Machine-learning estimates, not calculations

When Ni_i migration in diamond-cubic C (q = +1) is calculated with ML-HSE06 hybrid DFT, the migration barrier is 0.97 eV.

We ran ML-predicted r2SCAN meta-GGA on Be migration by the interstitial mechanism in Sc2O3 (Ia-3) (bixbyite, charge +2) and found that its migration barrier is 1.87 eV.